Values estimated by a neural network for possibly hypothetical materials.

- Ir2SmGe2 [P4/nmm]: ML-r2SCAN small-sphere absorption in water over the 700–1350 nm range 5.53 μm²/μm³
- Sr2InSnSe5 [Cmc21]: ML-r²SCAN+rVV10 small-sphere absorption in water over the 700–1350 nm range 3.44 μm²/μm³
- BaHfZnGe [I4/mcm]: ML-r2SCAN small-sphere absorption in water over the 700–1350 nm range 6.75 μm²/μm³
- Ge2Ga2Sn [P4/mbm]: ML-r2SCAN small-sphere absorption in water over the 700–1350 nm range 1.56 μm²/μm³
- Tl2Li5 [R-3m]: ML-r2SCAN small-sphere absorption in water over the 700–1350 nm range 3.85 μm²/μm³
- Au2GeP2 [C2/m]: ML-r2SCAN small-sphere absorption in water over the 700–1350 nm range 5.59 μm²/μm³
- Ga2InGe [R-3m]: ML-r2SCAN small-sphere absorption in water over the 700–1350 nm range 1.78 μm²/μm³
- MnLaSrO4 [I4mm]: ML-r²SCAN+U small-sphere absorption in water over the 700–1350 nm range 12.5 μm²/μm³
- Sr2InSeLi [P21/m]: ML-r²SCAN+rVV10 small-sphere absorption in water over the 700–1350 nm range 8.21 μm²/μm³
- AgFe4Sc [F-43m]: ML-r2SCAN small-sphere absorption in water over the 700–1350 nm range 4.22 μm²/μm³
- V3B [P21/m]: ML-r2SCAN small-sphere absorption in water over the 700–1350 nm range 3.91 μm²/μm³
- Nb3Mo3Si2 [R32]: ML-r2SCAN small-sphere absorption in water over the 700–1350 nm range 3.27 μm²/μm³
- Ir3Cu8Y3 [Immm]: ML-r2SCAN small-sphere absorption in water over the 700–1350 nm range 4.56 μm²/μm³
- Sc2AuIn5 [Amm2]: ML-r2SCAN small-sphere absorption in water over the 700–1350 nm range 3.60 μm²/μm³
- Os2PtCu [P21/m]: ML-r2SCAN small-sphere absorption in water over the 700–1350 nm range 2.45 μm²/μm³
- YLu6Cu6 [Immm]: ML-r2SCAN small-sphere absorption in water over the 700–1350 nm range 5.65 μm²/μm³